Estimates, from a fitted model

ML-estimated band-gap energy [eV]
CdTe0.96Se0.04: 1.45
Na₂Te₂O₇: 3.43
AlV₄Se₈: 0.18
EuZn₂Sb₀.₈As₁.₂: 0.74
I-42d BeGeAs2: 1.44
MgSi6As8: 1.39
TlBi0.9Te3Sb0.1: 0.31
Si₀.₂Sn₀.₈H₆C₂S: 3.97
K0.1Cs0.9InTe3O8: 3.87
Cmc21 Ba2LaInSe5: 2.31
K3InP2: 1.35
Ir₁.₇Cu₀.₃O₃: 0.89
La₃W(BrO₂)₃: 3.58
Ca₂NiTaO₆: 2.52
RbEu₆Ge₃SbSe₁₄: 1.69
BaFe₁.₅₉Mn₀.₂S₃: 0.39
ORuSe: 1.18
hexagonal KEu₀.₁Yb₀.₉S₂ (P6₃/mmc, hexagonal): 2.51
FeSb1.5P0.5: 0.08
La₄MgO₇: 5.19
SrTa₀.₉₂P₀.₀₈NO₂: 2.20
La₂Ce₀.₁₂Zr₁.₈₈O₇: 4.63
Sr₂.₉₈Eu₀.₀₂Al₂O₆: 5.46
K₂Yb₂Ti₃O₁₀: 3.33
EuCoO₃: 1.28
LiTbSe₂: 2.58
cubic LiTl₃InSe₄ (P-43m, cubic): 1.35
Eu₂.₇Fe₀.₃Bi₄S₉: 1.07
NaP₂Se₆Y: 2.07
orthorhombic V₂PbSe₆ (Pnma, orthorhombic): 0.53
MoRuS₂Br₁₅: 1.65
SrY₂S₄: 3.04